PdCu on In2AsP(001) by ML-r2SCAN with HSE06 band edges (remark: this method failed a lab check) => n-type SBH 0.0 eV
ZnS(110) [F-43m]/YScO3(001) [Pnma] junction by ML-r2SCAN+rVV10 with HSE06 band edges => Ev(ZnS) - Ev(YScO3) 1.0 eV
amorphous germanium-arsenic-selenium-sulfur (25 at.% Ge, 17 at.% As, 48 at.% Se and 10 at.% S) by ML-r2SCAN (remark: a learned potential made the glass) => static k value 10
silver containing dissolved bromine at 450 kelvin by ML-r2SCAN => free energy of grain boundary segregation -0.6 eV
trigonal Sr5Mg3Zn5Cu2F30 (space group P-31c) by ML-HSE06 => estimated bandgap energy 4.5 eV
amorphous Ga36Sb19Te45 by ML-HSE06 (remark: a learned potential made the glass) => estimated E_gap (excl. tail states) 1.6 eV
largely disordered NiZr gate on a-ZrO2 by ML-r2SCAN (remark: a learned potential made the glass; this method failed a lab check) => effective metal work function 3.6 eV
orthorhombic Nb6Se (space group Fmmm), (100) surface by ML-PBEsol => work function 4.2 eV